Machine-learning estimates, not calculations

[surrogate HSE06] fluorite CaF2, nearest-neighbour configuration of a single N interstitial and the Mg_Ca substitutional defect: complex binding energy for total charge +3 = 0.68 eV
[estimated HSE06] cubic ZnTe, C substituting for Zn directly beside the Sn_Zn substitutional defect: binding energy, neutral complex from neutral partners = 0.52 eV
[estimated HSE06] wurtzite GaN (space group P63mc), V_Ga vacancy paired with a sodium interstitial: association energy for v_Ga(-1) + Na_i(+1) → v_Ga–Na_i(0) = 1.72 eV
[ML-predicted HSE06] HfZrO4 (space group Pc), Si on Hf's site next to interstitial Mn, an ordered alloy: neutral complex dissociation energy = 1.22 eV
[ML-estimated HSE06] 2H-WSe2 (space group P63/mmc), Ag on W's site next to Be on W's site: binding energy (positive if they attract) (Fermi level at the conduction band's bottom) = -0.82 eV
[surrogate HSE06] monoclinic HfO2, W_Hf-W_Hf pair: binding energy (positive if they attract) (between neutral defects) = 0.17 eV
[ML-HSE06] InGaZnO4 (space group P2/m), Mg_Ga-Na_Ga pair, an ordered alloy: binding energy (positive if they attract) (Mg_Ga(-1) + Na_Ga(-1) → Mg_Ga–Na_Ga(-2)) = -0.15 eV
[surrogate HSE06] zinc-blende GaAs, one Be atom in an interstitial position adjacent to Ti substituting for Ga: binding energy when E_F lies at the valence band's top = -0.45 eV
[surrogate HSE06] α-SnO (space group P4/nmm), first-neighbour pair formed by Mg occupying one Sn site and substitutional Si on the O site: pair binding energy for a Fermi level at the conduction band's bottom = 1.48 eV
[estimated HSE06] bulk hexagonal BN, single Fe atom replacing B directly beside one Cd atom in place of a host B atom: defect-pair binding energy for Cd_B(-1) + Fe_B(-1) → Cd_B–Fe_B(-2) = -0.53 eV
[ML-estimated HSE06] quartz-type GeO2, silicon replacing a germanium atom paired with a chlorine interstitial: binding energy associated with Si_Ge(0) + Cl_i(0) → Si_Ge–Cl_i(0) = 0.21 eV
[ML-estimated HSE06] theta-Al2O3 (space group C2/m), Co interstitial directly beside the Hf_Al substitutional defect: binding energy of the pair in charge state -1 = 1.12 eV
[surrogate HSE06] zinc-blende ZnSe, Y-on-Zn substitution with the Ga_Zn substitutional defect as its nearest neighbour: energy released by the reaction Ga_Zn(-1) + Y_Zn(+1) → Ga_Zn–Y_Zn(0) = 0.49 eV
[surrogate HSE06] C (space group Fd-3m), Sn on C's site next to Zn on C's site: binding energy in the neutral charge state = 3.9 eV
[ML-HSE06] diamond cubic Si (space group Fd-3m), Sb occupying one Si site as a nearest neighbour of Pd substituting for Si: binding energy for E_F pinned at the conduction band's bottom = 0.69 eV
[ML-estimated HSE06] zinc-blende InP (space group F-43m), As_P-Mn_i pair: binding energy (positive if they attract) (As_P(0) + Mn_i(+2) → As_P–Mn_i(+2)) = 0.11 eV